| formula | symmetry | functional | d(log moment)/d(log volume) |
|---|---|---|---|
| Sr2InMoO6 | P21/c | ML-r2SCAN+U | 0.28 |
| CoO₄Ti | P2₁/c | ML-r2SCAN+U | 1.56 |
| CaLa₃Ru | Pm3̄m | ML-DFT-r2SCAN | 1.54 |
| C₄H₆CuO₈ | P3m1 | ML-r2SCAN+rVV10 | 0.00 |
| ordered ScAl₂.₂₅In₀.₇₅IrRu₃ | R3m | ML-DFT-r2SCAN | 4.62 |
| Fe₄Hf₃Pt | P4/mmm | ML-DFT-r2SCAN | 2.03 |
| HfIrNiZr | F4̄3m | ML-DFT-r2SCAN | 6.26 |
| Co₂Zn | P4mm | ML-DFT-r2SCAN | 0.57 |
| MnGa2Si2 | C2/m | ML-DFT-r2SCAN | 1.47 |
| AgCuGeNi₂ | P4/mmm | ML-DFT-r2SCAN | 5.10 |
| YSc2Al11V | I4mm | ML-DFT-r2SCAN | 3.07 |